Fe2TiSi in Fm-3m, (100) slab, from the bulk band edges; ML-HSE; ionization potential: 4.10 eV
SrMg2O3 in Immm, (010) surface, from the bulk band edges; ML-r²SCAN; ionization potential: 4.94 eV